Surrogate-model predictions

crystal	functional	remark	work of separation [J/m²]
tetragonal Ca₄Bi₂O(001) covered by cubic CoSi(100)	surrogate r2SCAN+rVV10	this method failed a lab check: work of separation	1.3
Fm-3m Rh(110) on Fd-3m Ca2Ta2O7(110)	surrogate r2SCAN+rVV10	this method failed a lab check: work of separation	1.2
orthorhombic CaTi₂O₄(001) covered by cubic NbN(100)	surrogate r2SCAN+rVV10	-	1.8
rhombohedral AlF₃(112̄0) covered by hexagonal Os(0001)	surrogate r2SCAN+rVV10	this method failed a lab check: work of separation	0.5